Estimated by a model fitted to DFT

silicon, silicon-copper pair (Si_i–Cu_Si) by estimated DFT-HSE06 => E_b (isolated defects minus complex) for Cu_Si^{-} + Si_i^{+} → (Cu_Si-Si_i)^{0} 3.7 eV
aluminum nitride, iron-tantalum pair (Fe_i–Ta_Al) by ML-estimated DFT-HSE06 => E_b (isolated defects minus complex) for Fermi energy at the valence band edge -2.15 eV
antiferrodistortive STO, nitrogen-sodium pair (N_i–Na_Ti) by ML-estimated DFT-HSE06 => E_b (isolated defects minus complex) for Na_Ti^{-} + N_i^{3+} → (Na_Ti-N_i)^{2+} 0.8 eV
gallium nitride, lithium-chlorine pair (Li_i–Cl_i) by ML-predicted DFT-HSE06 => E_b (isolated defects minus complex) for Cl_i^{-} + Li_i^{+} → (Cl_i-Li_i)^{0} 0.92 eV
sapphire (aluminum oxide), iron-fluorine pair (Fe_i–F_O) by ML-DFT-HSE06 => E_b (isolated defects minus complex) for F_O^{-} + Fe_i^{0} + 2 e⁻ → (F_O-Fe_i)^{3-} 1.43 eV
hafnon (hafnium silicate), vacancy-rhenium pair (V_Hf–Re_Hf) by ML-estimated DFT-HSE06 => E_b (isolated defects minus complex) for Re_Hf^{2-} + V_Hf^{4-} → (Re_Hf-V_Hf)^{6-} -1.94 eV
m-hafnia, potassium-cobalt pair (K_i–Co_i) by ML-estimated DFT-HSE06 => E_b (isolated defects minus complex) for Fermi energy at the conduction band edge 0.28 eV
alpha-quartz SiO2 (P3221), vacancy of O next to interstitial Cu by ML-estimated DFT-HSE06 => E_b (isolated defects minus complex) for V_O^{2+} + Cu_i^{+} → (V_O-Cu_i)^{3+} -1.45 eV
gallium arsenide, strontium-silicon pair (Sr_Ga–Si_As) by ML-predicted DFT-HSE06 => E_b (isolated defects minus complex) for Fermi energy at the valence band edge 0.72 eV
germanium, nitrogen-sulfur pair (N_i–S_Ge) by ML-DFT-HSE06 => E_b (isolated defects minus complex) for S_Ge^{+} + N_i^{0} → (S_Ge-N_i)^{+} 1.51 eV
4H-silicon carbide (P63mc), cobalt-boron pair (Co_Si–B_Si) by ML-predicted DFT-HSE06 => E_b (isolated defects minus complex) for B_Si^{-} + Co_Si^{-} → (B_Si-Co_Si)^{2-} -0.3 eV
hexagonal La2O3 (P-3m1), C on La's site next to Hf on La's site by ML-DFT-HSE06 => E_b (isolated defects minus complex) for neutral pair from neutral constituents 2.34 eV
monoclinic zirconium dioxide, carbon-tungsten pair (C_i–W_Zr) by ML-estimated DFT-HSE06 => E_b (isolated defects minus complex) for neutral pair from neutral constituents 1.7 eV
2H-molybdenum disulphide (P63/mmc), tungsten-copper pair (W_Mo–Cu_Mo) by ML-estimated DFT-HSE06 => E_b (isolated defects minus complex) for Cu_Mo^{-} + W_Mo^{0} → (Cu_Mo-W_Mo)^{-} -0.05 eV
HZO (Pc), vacancy-aluminum pair (V_O–Al_Zr), an ordered alloy by estimated DFT-HSE06 => E_b (isolated defects minus complex) for Al_Zr^{-} + V_O^{2+} → (Al_Zr-V_O)^{+} 1.18 eV
zinc oxide, fluorine-lithium pair (F_i–Li_Zn) by ML-estimated DFT-HSE06 => E_b (isolated defects minus complex) for Fermi energy at mid-gap 0.02 eV
bixbyite indium(III) oxide (Ia-3), fluorine-yttrium pair (F_i–Y_In) by ML-estimated DFT-HSE06 => E_b (isolated defects minus complex) for Y_In^{0} + F_i^{-} → (Y_In-F_i)^{-} 0.5 eV
carbon (Fd-3m), boron-vacancy complex (V_C–B_C) by surrogate DFT-HSE06 => E_b (isolated defects minus complex) for neutral pair from neutral constituents 3.88 eV
IGZO (P2/m), tin-iron pair (Sn_Ga–Fe_Zn), an ordered alloy by ML-estimated DFT-HSE06 => E_b (isolated defects minus complex) for neutral pair from neutral constituents 0.06 eV